Surrogate-model predictions for real and hypothetical materials.

Within ML-r2SCAN+rVV10, C₇H₁₆As₂O₉ [Iba2] is found to have an effective mass (holes) of 9.8 m0.

potassium uranium iodide (K₂UI₅) [Pnma] was studied in ML-r2SCAN+U, where its effective mass (holes) equals 20.6 m0.